Estimates for ideal, clean interfaces

[ML-predicted r2SCAN+rVV10] film of double perovskite Ca3WO6(001) on cubic Li2S(110): work of separation = 1.16 J/m²
[ML-predicted r2SCAN+rVV10] film of cubic Ta3Al2C(110) on cubic AlAs(110) (remark: this method failed a lab check: work of separation): work of separation = 2.19 J/m²
[ML-predicted r2SCAN+rVV10] film of D0a TaNi3(100) on cubic ZrC(100): work of separation = 3.07 J/m²
[ML-predicted r2SCAN+rVV10] P63/mmc TaS2(0001) on F-43m AlSb(111)B (remark: this method failed a lab check: work of separation): work of separation = 0.67 J/m²
[ML-predicted r2SCAN+rVV10] film of rhombohedral Ti5Al2C3(0001) on rhombohedral Ge4As2Te7(0001) (remark: this method failed a lab check: work of separation): work of separation = 2.45 J/m²
[ML-predicted r2SCAN+rVV10] film of orthorhombic TiSi(110) on orthorhombic K2Se3(010) (remark: this method failed a lab check: work of separation): work of separation = 2 J/m²
[ML-predicted r2SCAN+rVV10] Pnma SrZrO3(010) on Fdd2 Sr3P4(100): work of separation = 0.92 J/m²
[ML-predicted r2SCAN+rVV10] film of perovskite Ti3AlC(100) on cubic GaAs(100) (remark: this method failed a lab check: work of separation): work of separation = 3.01 J/m²
[ML-predicted r2SCAN+rVV10] Fm-3m Ar(111) on Pnnm Bi2O2S(110): work of separation = 0.16 J/m²
[ML-predicted r2SCAN+rVV10] Sn(100) on Ta2Si(112) (CuAl2 structure) (remark: this method has passed no lab check, and failed one on pairs that react): work of separation = 2.37 J/m²
[ML-predicted r2SCAN+rVV10] Be(0001)/AlF3(11−20) (remark: this method failed a lab check: a work of adhesion's change between two substrates): work of separation = 0.18 J/m²
[ML-predicted r2SCAN+rVV10] film of fluorite-type NiSi2(110) on hexagonal Nb3Te4(10-10): work of separation = 1.59 J/m²
[ML-predicted r2SCAN+rVV10] I4/mmm La2BiO2(103) on Fm-3m CaO(100) (remark: this method failed a lab check: work of separation): work of separation = 0.74 J/m²
[ML-predicted r2SCAN+rVV10] Pm-3m LaCd(110) on Cmcm La3TaO7(001) (remark: this method failed a lab check: work of separation): work of separation = 1.95 J/m²
[ML-predicted r2SCAN+rVV10] film of 413 MAX phase AlTi4N3(0001) on hexagonal NbN(10-10): work of separation = 4.87 J/m²
[ML-predicted r2SCAN+rVV10] film of C40 TaGe2(10-10) on orthorhombic ZrTe5(010): work of separation = 1.13 J/m²
[ML-predicted r2SCAN+rVV10] film of tetragonal Tb2O2Te(102) on tetragonal TlSe(100): work of separation = 0.54 J/m²
[ML-predicted r2SCAN+rVV10] R-3m KLaO2(0001) on I-42d CuGaS2(110): work of separation = 0.25 J/m²
[ML-predicted r2SCAN+rVV10] R-3m CuRhO2(10-14) on F-43m ScNiBi(110): work of separation = 2.56 J/m²
[ML-predicted r2SCAN+rVV10] film of α-Po(100) on tetragonal MoSi2(001): work of separation = 1.73 J/m²
[ML-predicted r2SCAN+rVV10] Pnma PtSi(011) on P63/mmc Hf2S(0001): work of separation = 4.38 J/m²
[ML-predicted r2SCAN+rVV10] film of α-MoB(001) on h-YInO3(10-10) (remark: this method failed a lab check: work of separation): work of separation = 1.58 J/m²
[ML-predicted r2SCAN+rVV10] film of rhombohedral Sb2TeSe2(0001) on α-GaGeTe(0001): work of separation = 0.28 J/m²
[ML-predicted r2SCAN+rVV10] Pa-3 PdSb2(100) on Cmce KO(010) (remark: this method failed a lab check: work of separation): work of separation = 0.49 J/m²